KAlZnSb2 (P3m1, #156), (01-11) facet / ML-DFT-r2SCAN / surface energy: 0.30 J/m²
SrYAu2Ga4 (Amm2, #38), (010) facet / ML-DFT-r2SCAN / surface energy: 1.03 J/m²